# Machine-learning estimates (not calculations)

Q: What does ML-HSE06 + spin-orbit coupling give for Al0.625Ga0.375As0.0625Sb0.9375/Cd0.6875Mg0.3125S0.75Te0.25 on GaSb(001) (remark: this method failed a lab check)?
A: The valence band lineup (first layer measured from the second layer) is 1.28 eV.

Q: What does an ML model of a dielectric-dependent hybrid + spin-orbit coupling give for CaGeO₃/BiGaO₃, coherently strained to (001)-oriented NdGaO₃ (remark: this method failed a lab check)?
A: The valence band lineup (first layer measured from the second layer) is -1.35 eV.

Q: What does ML-r2SCAN+rVV10 with HSE06 band edges give for the PtTe/monolayer α-In₂Se₃ (tetrahedral In down) junction (remark: this method failed a lab check)?
A: The electron injection barrier is 0.75 eV.

Q: What does ML-RPBE give for CdAl₂O₄ (0001) (space group P6₃22)?
A: The RPBE adsorption energy of NH₃ is -1.16 eV.